Estimated by a model fitted to DFT

According to ML-HSE06, Si on Ga's site next to interstitial O in InGaZnO4 in P2/m (an ordered alloy) has a binding energy (positive = bound) for Si_Ga• + O_i′′ → (Si_Ga–O_i)′ of 0.98 eV.
According to estimated HSE06, interstitial F next to interstitial O in zinc-blende SiGe in F-43m (an ordered alloy) has a binding energy (positive = bound) for F_i• + O_i× → (F_i–O_i)• of 0.53 eV.
At the ML-estimated HSE06 level, the V_Al–Be_i complex in AlN shows a binding energy (positive = bound) for V_Al× + Be_i•• → (V_Al–Be_i)•• of 2.14 eV.
According to estimated HSE06, the As_Hf–As_Hf complex in m-HfO2 has a binding energy (positive = bound) for As_Hf′′′ + As_Hf′′′ → (As_Hf–As_Hf)′′′′′′ of -0.88 eV.
According to ML-estimated HSE06, the Te_Se–Mn_i complex in ZnSe has a binding energy (positive = bound) for Te_Se× + Mn_i••• → (Te_Se–Mn_i)••• of 0.14 eV.
At the ML-estimated HSE06 level, the Cl_i–Li_i complex in diamond (C) shows a binding energy (positive = bound) for Cl_i′ + Li_i× → (Cl_i–Li_i)′ of 2.44 eV.
According to surrogate HSE06, Se on As's site next to a vacancy of As in zinc-blende GaAs in F-43m has a binding energy (positive = bound) for Se_As• + V_As• → (Se_As–V_As)•• of -0.04 eV.
At the ML-HSE06 level, the C_In–C_O complex in bixbyite In2O3 shows a binding energy (positive = bound) for C_In• + C_O•••••• → (C_In–C_O)••••••• of 0.72 eV.
According to surrogate HSE06, the Ga_Si–V_Si complex in orthorhombic Si2N2O in Cmc21, No. 36 has a binding energy (positive = bound) for Ga_Si′ + V_Si• → (Ga_Si–V_Si)× of 1.17 eV.
According to ML-estimated HSE06, C on O's site next to Fe on Si's site in alpha-quartz SiO2 in P3221 has a binding energy (positive = bound) for neutral defects of 2.6 eV.
At the ML-HSE06 level, Ga on P's site next to W on In's site in zinc-blende InP in F-43m shows a binding energy (positive = bound) for Ga_P× + W_In•• → (Ga_P–W_In)•• of 1.4 eV.
At the ML-HSE06 level, the Ga_Zn–Mg_Zn complex in ZnO shows a binding energy (positive = bound) for EF at the VBM of -0.02 eV.
At the ML-estimated HSE06 level, an interstitial Cr atom adjacent to an interstitial vanadium atom in Si shows a binding energy (positive = bound) for EF at the VBM of -0.1 eV.
According to ML-predicted HSE06, the N_O–F_i complex in hexagonal GeO2 has a binding energy (positive = bound) for N_O× + F_i× → (N_O–F_i)× of 2.05 eV.
At the ML-HSE06 level, the V_Al–Li_i complex in theta-Al2O3 shows a binding energy (positive = bound) for V_Al′ + Li_i• → (V_Al–Li_i)× of 1.86 eV.
According to ML-HSE06, the V_O–F_i complex in β-Ga2O3 has a binding energy (positive = bound) for V_O× + F_i′ → (V_O–F_i)′ of 0.73 eV.
According to ML-HSE06, the P_N–Y_Ga complex in GaN has a binding energy (positive = bound) for P_N• + Y_Ga× + 4 h⁺ → (P_N–Y_Ga)••••• of 0.24 eV.
At the ML-estimated HSE06 level, an Al-for-Y substitution adjacent to an interstitial vanadium atom in cubic Y2O3 in Ia-3, No. 206 shows a binding energy (positive = bound) for EF at the CBM of 1.1 eV.
At the ML-estimated HSE06 level, the As_Zn–W_Zn complex in cubic ZnS shows a binding energy (positive = bound) for As_Zn′ + W_Zn× → (As_Zn–W_Zn)′ of 0.54 eV.
At the surrogate HSE06 level, the Te_Ge–Zn_Ge complex in Ge shows a binding energy (positive = bound) for Te_Ge•• + Zn_Ge′′ → (Te_Ge–Zn_Ge)× of 1.45 eV.
According to ML-estimated HSE06, the Al_Si–O_N complex in β-Si3N4 has a binding energy (positive = bound) for Al_Si′ + O_N′ → (Al_Si–O_N)′′ of -0.38 eV.
According to surrogate HSE06, the Mg_Ca–Mn_Ca complex in fluorite CaF2 has a binding energy (positive = bound) for Mg_Ca× + Mn_Ca• → (Mg_Ca–Mn_Ca)• of 0.26 eV.
At the ML-predicted HSE06 level, the B_C–Ga_C complex in 4H-SiC in P63mc, No. 186 shows a binding energy (positive = bound) for B_C′ + Ga_C× → (B_C–Ga_C)′ of 0.48 eV.
At the ML-estimated HSE06 level, the Mg_Cd–V_Cd complex in CdTe shows a binding energy (positive = bound) for Mg_Cd× + V_Cd× → (Mg_Cd–V_Cd)× of 0.17 eV.
According to ML-HSE06, the C_Mg–Mn_i complex in MgO has a binding energy (positive = bound) for C_Mg•• + Mn_i••• → (C_Mg–Mn_i)••••• of -0.35 eV.
According to ML-estimated HSE06, the C_Sb–Zr_Ga complex in GaSb has a binding energy (positive = bound) for EF at the CBM of 0.48 eV.
According to ML-HSE06, the Al_Hf–F_i complex in monoclinic ordered Hf0.5Zr0.5O2 in Pc, No. 7 (compositionally ordered alloy) has a binding energy (positive = bound) for EF at the CBM of 0.2 eV.
At the estimated HSE06 level, the Mo_Be–V_Be complex in wurtzite BeO in P63mc, No. 186 shows a binding energy (positive = bound) for Mo_Be•• + V_Be× → (Mo_Be–V_Be)•• of 0.67 eV.
At the ML-predicted HSE06 level, the N_B–Nb_B complex in h-BN shows a binding energy (positive = bound) for N_B• + Nb_B• → (N_B–Nb_B)•• of 0.82 eV.
At the surrogate HSE06 level, the N_S–Fe_i complex in 2H-WS2 shows a binding energy (positive = bound) for N_S′ + Fe_i•• → (N_S–Fe_i)• of 1.63 eV.
According to ML-HSE06, the V_Sn–Li_i complex in rutile SnO2 in P42/mnm, No. 136 has a binding energy (positive = bound) for V_Sn′ + Li_i• → (V_Sn–Li_i)× of 1.9 eV.